CaCrTiP₃O₁₂ (space group R3c) / ML-r²SCAN+U and HSE06 / position of the strongest infrared absorption band: 952 1/cm
CaNi2O2 (space group P-3m1) / ML-r²SCAN / position of the strongest infrared absorption band: 454 1/cm
ReSnO₄Cl (space group Pmn2₁) / ML-r²SCAN / position of the strongest infrared absorption band: 936 1/cm
SNI (space group R-3m) / ML-r²SCAN+rVV10 and r²SCAN / position of the strongest infrared absorption band: 298 1/cm
Mo₅H₁₁FePO₆ (space group Cc) / ML-r²SCAN+U+rVV10 and HSE06 / position of the strongest infrared absorption band: 1731 1/cm
VBa₂OCl₆ (space group Cc) / ML-r²SCAN+U and HSE06 / position of the strongest infrared absorption band: 718 1/cm
ZnSi2O5 (space group C2221) / ML-r²SCAN / position of the strongest infrared absorption band: 1023 1/cm
SnCuLa₃Se₇ (space group P6₃) / ML-r²SCAN / position of the strongest infrared absorption band: 152 1/cm